Estimates, from a fitted model

The reference value for the ML-estimated volume per atom of VH5Cs6O3F3 is 21.6 Å³.

Zn(BrO3)2; ML-estimated volume per atom; 14.54 Å³

The ML-estimated atomic volume of AgC9H10I2N2 (P-1) (room temperature) is 13.3 Å³.

In Ge2Ni5P3, ML-estimated volume per atom is 12.63 Å³.

AsS2CsCl10 is described by an ML-estimated volume per atom V₀ of 29 Å³.

Yes — the room-temperature ML-estimated mean atomic volume of Nb3Pt8 is 15.51 Å³.

As a reference point, Ba2BN2F has an ML-estimated volume per atom of 16.55 Å³.

CrAs2O6's room-temperature ML-estimated volume per atom is 13.26 Å³.

The ML-estimated volume per atom of Li3Ca0.4Sr0.6MnN3 (room temperature) is 10.9 Å³ per atom.

The ML-estimated mean atomic volume characteristic of Zn2Na19O9F10 is 13.2 Å³.

V3Ni sample notes — ML-estimated mean atomic volume should be 12.86 Å³ per atom.

Update: LiFeC6O3F3 ML-estimated atomic volume Ω is 13.69 Å³.